Estimated by a model fitted to DFT

Q: What does ML-predicted r²SCAN+rVV10 give for Au(111) on HfO2(101) (tetragonal zirconia structure) (remark: this method failed a lab check: a work of adhesion's change between two substrates)?
A: The W_sep is 0.71 J m⁻².

Task: estimate the ML-predicted r²SCAN+rVV10 result for hexagonal MoC(10-10)/cubic LaPd₃(110).
Answer: W_sep 3.62 J m⁻²

Task: estimate the ML-predicted r²SCAN+rVV10 result for rhombohedral LiPb(10-11)/tetragonal NbAs(001).
Answer: W_sep 2.74 J m⁻²

Q: What does ML-predicted r²SCAN+rVV10 give for P4/mmm Sr2Nb5O9(001) on Pm-3m ZrIr3(111)?
A: The W_sep is 2.18 J m⁻².

Task: estimate the ML-predicted r²SCAN+rVV10 result for α-Ti₃SiC₂(0001)/orthorhombic HfSi(001).
Answer: W_sep 3.53 J m⁻²

Task: estimate the ML-predicted r²SCAN+rVV10 result for Fm-3m Au(111) on C2/m Nb6C5(110).
Answer: W_sep 2.75 J m⁻²

Q: What does ML-predicted r²SCAN+rVV10 give for Ta-ended ε-TaN-structured TaN(0001) with an Al₃Sc(111) overlayer (remark: this method has passed no lab check, and failed one on pairs that react)?
A: The W_sep is 4.44 J m⁻².

Task: estimate the ML-predicted r²SCAN+rVV10 result for 413 MAX phase AlTi₄N₃(0001)/rhombohedral GeTe(11-20) (remark: this method failed a lab check: work of separation).
Answer: W_sep 2.88 J m⁻²

Task: estimate the ML-predicted r²SCAN+rVV10 result for body-centered cubic W(111)/tetragonal Cs₂HgO₂(101) (remark: this method failed a lab check: work of separation).
Answer: W_sep 1.3 J m⁻²

Task: estimate the ML-predicted r²SCAN+rVV10 result for P63/mmc Zr3Al3C5(0001) on P63/mmc V2AlC(0001).
Answer: W_sep 3.33 J m⁻²

Q: What does ML-predicted r²SCAN+rVV10 give for tetragonal SrWO₄(001)/tetragonal K₂MgH₄(001)?
A: The W_sep is 0.47 J m⁻².

Q: What does ML-predicted r²SCAN+rVV10 give for tetragonal MoO₂(100)/monoclinic TaSb₂(001)?
A: The W_sep is 2.5 J m⁻².

Task: estimate the ML-predicted r²SCAN+rVV10 result for hexagonal Ti(0001)/rhombohedral NdAlO₃(0001) (remark: this method failed a lab check: work of separation).
Answer: W_sep 2.53 J m⁻²

Q: What does ML-predicted r²SCAN+rVV10 give for O-ended PdCoO₂(0001) with a Pb(111) overlayer (remark: this method has passed no lab check, and failed one on pairs that react)?
A: The W_sep is 2.47 J m⁻².

Q: What does ML-predicted r²SCAN+rVV10 give for Nowotny–Juza LiZnN(110)/cubic ZrO₂(110)?
A: The W_sep is 2.86 J m⁻².

Task: estimate the ML-predicted r²SCAN+rVV10 result for cubic Mo₃Ge(100)/corundum-type Cr₂O₃(10-11) (remark: this method failed a lab check: work of separation).
Answer: W_sep 3.02 J m⁻²

Task: estimate the ML-predicted r²SCAN+rVV10 result for cubic Pd₃Sn(100)/FeB-type TiB(101).
Answer: W_sep 4.49 J m⁻²

Task: estimate the ML-predicted r²SCAN+rVV10 result for Pm-3m NbRh3(100) on P63/mmc PdTe(10-10).
Answer: W_sep 2.93 J m⁻²

Q: What does ML-predicted r²SCAN+rVV10 give for Fm-3m HgPo(110) on Fm-3m GeTe(100) (remark: this method failed a lab check: work of separation)?
A: The W_sep is 0.77 J m⁻².

Task: estimate the ML-predicted r²SCAN+rVV10 result for rhombohedral Sb(0001)/cubic VH₂(111).
Answer: W_sep 0.69 J m⁻²

Q: What does ML-predicted r²SCAN+rVV10 give for tetragonal Ta₂Si(112)/cubic Ir(111)?
A: The W_sep is 5.18 J m⁻².

Q: What does ML-predicted r²SCAN+rVV10 give for ZrSi(210) with a Sr(111) overlayer (remark: this method has passed no lab check, and failed one on pairs that react)?
A: The W_sep is 1.57 J m⁻².

Task: estimate the ML-predicted r²SCAN+rVV10 result for monoclinic Pd₅B₂(100)/β-DyH₂(110).
Answer: W_sep 2.93 J m⁻²

Task: estimate the ML-predicted r²SCAN+rVV10 result for cubic HfW₂(100)/sulvanite-type Cu₃VSe₄(100) (remark: this method failed a lab check: work of separation).
Answer: W_sep 2.4 J m⁻²